A machine-learned model estimated all of the following values to approximate the stated functional; they are not calculations or measurements. Some random noise has been added.

What does ML-estimated r2SCAN+rVV10 give for the relaxed work of separation (cost per unit area of detaching the film, with the impurity on the more favourable face) of the interface between Au(111) and B-ended W2B(001) (CuAl2 structure) containing 11.9 H atoms per square nanometre (remark: this method has passed no lab check, and failed one on pairs that react)? 1.1 J/m2.
In this work, the film-substrate work of separation (including relaxation, with the impurity remaining on the surface where it is more stable) for the Cd(0001)/polar orthorhombic hafnia-type HfO2(110) junction incorporating H at 0.95 monolayer coverage (remark: this method failed a lab check: a work of adhesion's change between two substrates) at the ML-estimated r2SCAN+rVV10 level is 0.5 J/m².
Note that the ML-estimated r2SCAN+rVV10 work of separation for Ru(0001)/Sr-ended orthorhombic perovskite-type SrSnO3(010) with C at an areal density of 3.1 nm^-2 between film and substrate (remark: this method failed a lab check: a work of adhesion's change between two substrates) is about 1.26 J/m2.
This section concerns the Bi(0001)/corundum-type Al2O3(0001) boundary decorated with O at 5.1 atoms per nm² (remark: not checked against measurements), whose separation energy per unit area (after relaxation, impurity kept on the side that minimizes the energy) in ML-estimated r2SCAN is 1.1 J/m².
Checked the ML-estimated r2SCAN+rVV10 impurity-modified work of separation for the In(101)/Nb-ended Nb2AlC(0001) (211 MAX structure) junction incorporating a sheet density of 1.2e15 H atoms per cm² (remark: this method has passed no lab check, and failed one on pairs that react) and got 0.6 J/m2.
Entry for Cd(0001) deposited over H impurities at 1.1e15 cm⁻² on V-ended SrVO3(001) (cubic perovskite structure) (remark: not checked against measurements): ML-estimated r2SCAN relaxed separation work (lower of the values for leaving the impurity on the film or on the substrate) = 0.1 J/m2.
We report the ML-estimated r2SCAN relaxed separation work for a film of Re(0001) on tetragonal zirconia-type HfO2(101) with C at an areal density of 6.7 nm^-2 at the interface (remark: not checked against measurements) as about 0.78 J/m².
Question: For the interface between Al(111) and Nb-ended NbB2(0001) (aluminium diboride structure) containing Cl at an areal density of 10.3 nm^-2 (remark: this method has passed no lab check, and failed one on pairs that react), what is the relaxed separation work in ML-estimated r2SCAN+rVV10? Answer: about 0.4 J/m2.
This section concerns a film of Rh(111) on fluorite-type ThO2(111) with 9.2e14 atoms/cm² of C at the interface (remark: this method failed a lab check: a work of adhesion's change between two substrates), whose work of adhesion (energy per area to part the interface into relaxed surfaces, leaving the impurity where the energy is lower) in ML-estimated r2SCAN+rVV10 is about 1.7 J/m2.
We consider Re-ended rhenium diboride-type ReB2(0001) coated with Au(111), with a sheet density of 5.9e14 C atoms per cm² at the boundary (remark: not checked against measurements), for which the ML-estimated r2SCAN relaxed separation energy per unit area is 2.1 J/m².
Property: relaxed interfacial work of separation; system: HfC(001) (rock salt structure) coated with Ag(001), with an amount of H equivalent to 1.15 ML at the boundary (remark: not checked against measurements); ML-estimated r2SCAN value: 1.2 J/m².
For a system consisting of the Sn(100)/scheelite-type HfGeO4(001) boundary decorated with 1.4e15 F atoms per square centimetre (remark: not checked against measurements), the ML-estimated r2SCAN work of separation is 0.40 J/m².
For the Ag(001)/rhombohedral MoB2-type MoB2(10-14) interface with 4.3e14 C atoms per square centimetre (remark: not checked against measurements), the impurity-modified work of separation at the ML-estimated r2SCAN level of theory is 1.5 J/m2.
Note that the ML-estimated r2SCAN+rVV10 relaxed work of separation (impurity left on the energetically preferred surface) for a film of TiN(001) on Mo2C(111) (ζ-Fe2N structure) with 1.2e15 atoms/cm² of Si at the interface (remark: this method has passed no lab check, and failed one on pairs that react) is about 1.37 J/m².
Based on ML-estimated r2SCAN, the relaxed adhesion energy (work per area to split the interface, minimized over which surface keeps the impurity) for the interface between Pt(111) and andalusite-type Al2SiO5(001) containing a sheet density of 1.1e15 F atoms per cm² (remark: not checked against measurements) is estimated at 1.1 J/m².
With ML-estimated r2SCAN, the work of separation (relaxed, with the impurity staying on whichever surface gives the lower energy) for an interface holding N at a coverage of 1/4 ML between W(110) and Si-ended CoSi(111) (FeSi structure) (remark: not checked against measurements) is 3.2 J/m².
